Rh2Si deposited on O-terminated diamond (111)
functional: ML-r2SCAN meta-GGA
interface energy: -3.2 J/m²

Er3Si5 deposited on boron phosphide (001)
functional: ML-r2SCAN meta-GGA
interface energy: 0.6 J/m²

tungsten deposited on zinc oxide (0001)
functional: ML-r2SCAN meta-GGA
interface energy: -0.1 J/m²

Er3Si5 deposited on N-terminated diamond (001)
functional: ML-r2SCAN meta-GGA
interface energy: 1.8 J/m²

Pd3Pb on GaP(110)
functional: ML-r2SCAN meta-GGA
interface energy: 0.4 J/m²

Sc on AlGaAs2(001)
functional: ML-r2SCAN meta-GGA
interface energy: -2.5 J/m²

dinickel silicide deposited on InGaP2 (110)
functional: ML-r2SCAN meta-GGA
interface energy: 1.3 J/m²

nickel diarsenide deposited on gallium phosphide (110)
functional: ML-r2SCAN meta-GGA
interface energy: 1.0 J/m²

scandium deposited on zinc oxide (0001)
functional: ML-r2SCAN meta-GGA
interface energy: -7.1 J/m²

Sc3In deposited on diamond (110)
functional: ML-r2SCAN meta-GGA
interface energy: 2.5 J/m²

HfIr3 on InAlAs2(001)
functional: ML-r2SCAN meta-GGA
interface energy: 0.8 J/m²

YZn12 deposited on AlGaN2 (000-1)
functional: ML-r2SCAN meta-GGA
interface energy: 1.4 J/m²

Sc5Si3 deposited on c-BN (001)
functional: ML-r2SCAN meta-GGA
interface energy: 2.6 J/m²

zirconium nitride deposited on indium arsenide (110)
functional: ML-r2SCAN meta-GGA
interface energy: 1.4 J/m²

TaN on AlSb(001)
functional: ML-r2SCAN meta-GGA
interface energy: -0.8 J/m²

La2Sn5 deposited on aluminum nitride (0001)
functional: ML-r2SCAN meta-GGA
interface energy: 1.4 J/m²